Source of all values: a machine-learned model estimating the named method's output, not calculations or measurements. Some random noise has been added.

The predicted association energy (neutral pair from neutral constituents, energy cost of separating the pair) for a C–W defect pair (C_i–W_i) in bixbyite In2O3, using surrogate HSE06, is 2.16 eV.
For the binding energy for neutral pair from neutral constituents (energy released on pairing) of the Pt–Mg complex (Pt(i)–Mg(Mo)) in 2H-molybdenum disulfide (P6_3/mmc, no. 194), surrogate HSE06 yields about 1.9 eV.
Surrogate HSE06 | the Pdᵢ–Alᵢ pair in cubic zinc telluride | binding energy E_b for neutral defects (positive = bound) | 1.19 eV
For N replacing O complexed with Ba replacing Sr in antiferrodistortive strontium titanium trioxide, the surrogate HSE06 binding energy Eb (> 0 is attractive) for neutral pair from neutral constituents is about 0.2 eV.
Our surrogate HSE06 estimate of the E_bind (positive = bound) for neutral pair from neutral constituents for a vacancy of Ga next to Sb on N's site in wurtzite GaN (P63mc) is 6.41 eV.
The complex binding energy (sum of the two neutral formation energies minus that of the neutral pair) for the product of an adsorbed zirconium atom falling into a vacant Se site in ML WSe2, according to surrogate HSE06, is 3.0 eV.
The surrogate HSE06 prediction for the binding energy (positive if they attract) (between neutral defects) of interstitial hafnium paired with chlorine replacing oxygen (Hf_i–Cl_O) in zircon-type hafnium silicate is about -1.0 eV.
Surrogate HSE06 | chlorine occupying one S site paired with an adsorbed iron atom at nearest-neighbour distance in ML WS2 | pair binding strength (energy by which the neutral pair lies below its separate neutral constituents) | 1.84 eV
Q: What is the surrogate HSE06 pair binding energy (positive means attraction) for neutral defects for a F-on-O substitution paired with the O vacancy in cuprite Cu2O? A: 0.8 eV.
For the binding energy (isolated defects minus complex) for neutral defects for the Sr-Sc pair (SrHf–ScHf) in ferroelectric orthorhombic HfO₂, the surrogate HSE06 value is 0.1 eV.
Turning to a C–Hf defect pair (C_i–Hf_i) in ZnSe, the surrogate HSE06 binding energy (positive if they attract) (between neutral defects) amounts to about 4.16 eV.
